Surrogate-model predictions

At the estimated HSE06 level, Sc replacing a Hf atom paired with a K atom at an interstitial site in hafnon (HfSiO4) shows a binding energy (positive if they attract) (Sc_Hf(0) + K_i(+1) → Sc_Hf–K_i(+1)) of 0.43 eV.

According to ML-estimated HSE06, a complex of arsenic in place of one silicon atom and scandium substituting for silicon in sinoite (Si2N2O) has a neutral complex dissociation energy of 4.38 eV.

According to estimated r2SCAN, the -2 state of the Si interstitial in hexagonal La2O3 has a hopping barrier for long-range diffusion of 1.15 eV.

According to surrogate HSE06, the first-neighbour pair formed by Ca on the In sublattice and the Sn-on-In substitution in bixbyite In2O3 (space group Ia-3) has a neutral complex dissociation energy of 2.46 eV.

According to ML-estimated HSE06, Au substituting for Si paired with the B_C substitutional defect at nearest-neighbour distance in β-SiC has a binding energy (positive if they attract) (between neutral defects) of 1.76 eV.

According to ML-predicted HSE06, a complex of titanium on the indium site and a C_i interstitial in cubic InP (space group F-43m) has a neutral-state association energy of 0.92 eV.

According to ML-estimated HSE06, substitutional Li on the Si site as a nearest neighbour of N on the O sublattice in quartz (SiO2) (space group P3221) has a binding energy of the neutral pair of 3.64 eV.

According to ML-predicted HSE06, S on N's site next to interstitial Ni in cubic BN has a binding energy (positive if they attract) (S_N(+1) + Ni_i(+1) → S_N–Ni_i(+2)) of -1.04 eV.

According to estimated HSE06, the Nb_Si-Re_Si complex in zinc-blende SiGe (an ordered alloy) (remark: shallow levels aren't counted) has a E(0/-1) − E_VBM of 1.02 eV.

At the ML-r2SCAN level, Cu(Al) diffusing via V(Al) carrying total charge -5 in Al2O3 (θ-phase) shows a migration enthalpy of 2.29 eV.

According to ML-estimated HSE06, the first-neighbour pair formed by one Na atom in an interstitial position and In on the Al sublattice in wurtzite AlN (space group P63mc) has a binding energy in the neutral charge state of 0.14 eV.

At the ML-estimated HSE06 level, Y on the Si sublattice with the Na_i defect as its nearest neighbour in β-Si3N4 (remark: shallow levels aren't counted) shows a E(0/-2) − E_VBM of 5.24 eV.

According to ML-HSE06, a single K interstitial directly beside S on the O sublattice in beta-Ga2O3 (space group C2/m) has a charge-neutral pair binding energy of 0.02 eV.

At the surrogate HSE06 level, a nearest-neighbor pair of Pt in place of one Si atom and a Pd atom occupying a Si site in silicon shows a pair binding energy at total charge +2 of 0.8 eV.

According to ML-predicted HSE06, Sb on interstitial sites carrying total charge +1 in CaF2 (space group Fm-3m) (fluorite-type) has a migration barrier of 1.03 eV.

At the ML-estimated HSE06 level, the Cd-on-Zr substitution paired with a single Be interstitial at nearest-neighbour distance in monoclinic ZrO2 shows an association energy for Cd_Zr(-2) + Be_i(+2) → Cd_Zr–Be_i(0) of 1.54 eV.

At the ML-HSE06 level, a single N atom replacing O as a nearest neighbour of the Li_Hf substitutional defect in baddeleyite-type HfO2 shows a binding energy of the complex formed via Li_Hf(0) + N_O(+4) → Li_Hf–N_O(+4) of 4.06 eV.

According to ML-HSE06, a nearest-neighbor pair of a Na_i interstitial and an extra, interstitial H atom in wurtzite GaN has a binding energy (positive if they attract) (H_i(-1) + Na_i(+1) → H_i–Na_i(0)) of 0.92 eV.

According to ML-estimated HSE06, the C_i-Cl_i complex in zinc-blende ZnS has an association energy for C_i(0) + Cl_i(-1) → C_i–Cl_i(-1) of 0.84 eV.

At the surrogate HSE06 level, Be on Ge's site next to a vacancy of Ge in germanium shows a fixed-charge binding energy (q = -1) of 0.78 eV.

According to surrogate r2SCAN, the Ga_O-V_O pair in the +1 charge state in LiTaO3 (space group R3c) (rhombohedral) has a rate-limiting migration barrier of 2.81 eV.

According to surrogate HSE06, Ru atom at an interstitial site, q = +2 in InGaAs2 (space group P-4m2) (ordered zinc-blende) has a hopping barrier for long-range diffusion of 0.94 eV.

At the estimated HSE06 level, the +2 state of Ag atom at an interstitial site in GaP (zinc-blende) shows a migration energy of 0.57 eV.

At the estimated HSE06 level, Mo on Ga's site next to Ti on Ga's site in zinc-blende GaAs (space group F-43m) shows a binding energy with pair and constituents neutral of 0.27 eV.